Q: What does ML-DFT-r2SCAN give for the Sn_O + O_Sn antisite pair in tin dioxide (Pnma, #62) (charge: 0)?
A: The energy to exchange two nearby atoms is 10.68 eV.

Task: estimate the ML-DFT-r2SCAN result for the Si_P + P_Si antisite pair in Si6PIr2Pt3 (P1, #1) (charge: 0).
Answer: energy to exchange two nearby atoms 0.06 eV

Task: estimate the ML-DFT-r2SCAN result for the H_B + B_H antisite pair in C4H16B10 (C2/c, #15) (charge: 0).
Answer: energy to exchange two nearby atoms 1.22 eV

Q: What does ML-DFT-r2SCAN give for Ag and Pd on each other's sites in Pd7Ag (Fm-3m) (charge: 0)?
A: The energy to exchange two nearby atoms is -0.04 eV.

Q: What does ML-DFT-r2SCAN give for the Cd_Pb + Pb_Cd antisite pair in Na14Cd7Cu3Pb7W (Cmcm, #63) (charge: 0)?
A: The energy to exchange two nearby atoms is 0.13 eV.

Task: estimate the ML-DFT-r2SCAN result for the Te_Ba + Ba_Te antisite pair in Ba3Mg4Sc6Zn6Te22 (Cmcm, #63) (charge: 0).
Answer: energy to exchange two nearby atoms 3.18 eV

Q: What does ML-DFT-r2SCAN give for the Ti_Sb + Sb_Ti antisite pair in Ti2ZrSb (P6_3/mmc, #194) (charge: 0)?
A: The energy to exchange two nearby atoms is 2.05 eV.

Task: estimate the ML-DFT-r2SCAN result for Al and Ni on each other's sites in Ni6GaAl (P4/mmm) (charge: 0).
Answer: energy to exchange two nearby atoms 0.63 eV

Task: estimate the ML-DFT-r2SCAN result for the Nb_Ag + Ag_Nb antisite pair in AgNbMoO6 (P-31c, #163) (charge: 0).
Answer: energy to exchange two nearby atoms 2.54 eV

Task: estimate the ML-DFT-r2SCAN result for Al and Pd on each other's sites in MgPdAl (Pnma) (charge: 0).
Answer: energy to exchange two nearby atoms 1.21 eV

Task: estimate the ML-DFT-r2SCAN result for the In_Ca + Ca_In antisite pair in CaRhIn2 (Pnma, #62) (charge: 0).
Answer: energy to exchange two nearby atoms 1.30 eV

Q: What does ML-DFT-r2SCAN give for the Rh_Zn + Zn_Rh antisite pair in NdRhZn (P-62m, #189) (charge: 0)?
A: The energy to exchange two nearby atoms is 1.01 eV.

Q: What does ML-DFT-r2SCAN give for the Ca_Ir + Ir_Ca antisite pair in CaIr3 (P6_3/mmc, #194) (charge: 0)?
A: The energy to exchange two nearby atoms is 3.03 eV.

Q: What does ML-DFT-r2SCAN give for the Ni_Ce + Ce_Ni antisite pair in CeNiSb2 (P2_1/m, #11) (charge: 0)?
A: The energy to exchange two nearby atoms is 3.58 eV.

Task: estimate the ML-DFT-r2SCAN result for the Ni_Sr + Sr_Ni antisite pair in Sr10Ni5O19 (Immm, #71) (charge: 0).
Answer: energy to exchange two nearby atoms 3.99 eV

Q: What does ML-DFT-r2SCAN give for the Ba_Ge + Ge_Ba antisite pair in Ba5Ge4 (C2/m, #12) (charge: 0)?
A: The energy to exchange two nearby atoms is 2.86 eV.

Task: estimate the ML-DFT-r2SCAN result for the Co_Ni + Ni_Co antisite pair in CoNi (P4/mmm, #123) (charge: 0).
Answer: energy to exchange two nearby atoms 0.18 eV

Task: estimate the ML-DFT-r2SCAN result for Cu and Be on each other's sites in Be2Cu4SnGeSe8 (Immm) (charge: 0).
Answer: energy to exchange two nearby atoms 0.09 eV

Task: estimate the ML-r2SCAN+rVV10 result for Ho and S on each other's sites in Ho3ScS6 (Ia-3) (charge: 0).
Answer: energy to exchange two nearby atoms 7.64 eV

Task: estimate the ML-r2SCAN+U result for Mg and Nb on each other's sites in MgNbO3 (Cmcm) (charge: 0).
Answer: energy to exchange two nearby atoms 2.24 eV

Task: estimate the ML-DFT-r2SCAN result for the Li_S + S_Li antisite pair in LiSc2S3 (P-3m1, #164) (charge: 0).
Answer: energy to exchange two nearby atoms 4.03 eV

Q: What does ML-r2SCAN+U give for Mg and H on each other's sites in CaMgCu2H8O8 (P1) (charge: 0)?
A: The energy to exchange two nearby atoms is 0.85 eV.

Task: estimate the ML-r2SCAN+rVV10 result for the Ba_Sc + Sc_Ba antisite pair in Rb2BaSc2Cr2S8 (Pc, #7) (charge: 0).
Answer: energy to exchange two nearby atoms 2.41 eV

Q: What does ML-DFT-r2SCAN give for the Au_Ru + Ru_Au antisite pair in V2RuAu (P4/mmm, #123) (charge: 0)?
A: The energy to exchange two nearby atoms is 0.26 eV.

Q: What does ML-r2SCAN+rVV10 give for the Zn_S + S_Zn antisite pair in HgZnS2 (R3m, #160) (charge: 0)?
A: The energy to exchange two nearby atoms is 3.65 eV.

Q: What does ML-DFT-r2SCAN give for Fe and O on each other's sites in OFe6Ge6 (P6/mmm) (charge: 0)?
A: The energy to exchange two nearby atoms is 3.27 eV.

Q: What does ML-DFT-r2SCAN give for Al and Nb on each other's sites in Nb3Al (Cmmm) (charge: 0)?
A: The energy to exchange two nearby atoms is 0.25 eV.

Task: estimate the ML-DFT-r2SCAN result for Ga and Rb on each other's sites in RbGaO2 (R-3m) (charge: 0).
Answer: energy to exchange two nearby atoms 4.78 eV

Task: estimate the ML-r2SCAN+rVV10 result for Bi and Ca on each other's sites in Ca2Bi2O2Te3 (C2/m) (charge: 0).
Answer: energy to exchange two nearby atoms 0.42 eV

Q: What does ML-DFT-r2SCAN give for the Pt_Re + Re_Pt antisite pair in CaRe7Pt24 (P-43m, #215) (charge: 0)?
A: The energy to exchange two nearby atoms is 0.22 eV.

Task: estimate the ML-DFT-r2SCAN result for Mg and Sc on each other's sites in MgSc2Te4 (Fd-3m) (charge: 0).
Answer: energy to exchange two nearby atoms 0.76 eV

Task: estimate the ML-DFT-r2SCAN result for the Au_Si + Si_Au antisite pair in Ta9Ti3SiAu3 (Pmmn, #59) (charge: 0).
Answer: energy to exchange two nearby atoms 0.00 eV